Q: What does ML-r2SCAN give for a Ta2Se contact to AlGaN2(0001)?
A: The areal energy density of the interface is 0.56 J/m2.